Estimates for ideal, clean interfaces

| Compound | Method | Remark | Interface separation energy [J/m²] |
|---|---|---|---|
| Im-3m W(100) on C2/m MgV2O6(001) | surrogate r2SCAN+rVV10 | this method failed a lab check: work of separation | 2.8 |